compound	method	remark	predicted Tauc gap [eV]
a-ZrSe (atomic ratio Zr:Se = 47:53)	ML-r2SCAN with HSE06's shift	a learned potential made the glass; this method failed a lab check	2.44
a-Hf–Ta–Si–O–N (18.9 at.% Hf, 8.9 at.% Ta, 6.5 at.% Si, 50.5 at.% O and 15.1 at.% N)	ML-r2SCAN with HSE06's shift	a learned potential made the glass; this method failed a lab check	3.82
a-Hf–Si–Al–O–N (17.8 at.% Hf, 12 at.% Si, 6.5 at.% Al, 52.2 at.% O and 11.5 at.% N)	ML-r2SCAN with HSE06's shift	a learned potential made the glass; this method failed a lab check	4.55
a-Zr–Sr–Si–Ge–O–N (10.7 at.% Zr, 10.3 at.% Sr, 10.3 at.% Si, 9.9 at.% Ge, 33 at.% O and 25.9 at.% N)	ML-r2SCAN with HSE06's shift	a learned potential made the glass; this method failed a lab check	3.66
amorphous Mo51Si49 oxide	ML-r2SCAN with HSE06's shift	a learned potential made the glass; this method failed a lab check	4.20
a-Si18.9Al14.3Ti2.5O64.3	ML-r2SCAN with HSE06's shift	a learned potential made the glass; this method failed a lab check	4.51
a-TeS (atomic ratio Te:S = 31:69)	ML-r2SCAN with HSE06's shift	a learned potential made the glass; this method failed a lab check	1.16
amorphous Si37Sb45Te18	ML-r2SCAN with HSE06's shift	a learned potential made the glass; this method failed a lab check	0.41
a-La21.3Ti13.4Y2.6O62.7	ML-r2SCAN with HSE06's shift	a learned potential made the glass; this method failed a lab check	4.67
a-SiSe (atomic ratio Si:Se = 65:35)	ML-r2SCAN with HSE06's shift	a learned potential made the glass; this method failed a lab check	1.63
a-Mg–Ge–O–N (46.6 at.% Mg, 4.6 at.% Ge, 34.6 at.% O and 14.1 at.% N)	ML-r2SCAN with HSE06's shift	a learned potential made the glass; this method failed a lab check	2.97
a-GePSeS (atomic ratio Ge:P:Se:S = 20:9:30:41)	ML-r2SCAN with HSE06's shift	a learned potential made the glass; this method failed a lab check	2.05